{"formula": "a-MgO-SiO2-Al2O3 (molar ratio 48.6:40.9:10.5)", "xc": "ML-DFT (r2SCAN)", "remark": "a learned potential made the glass", "form. energy [eV atom⁻¹]": -2.96}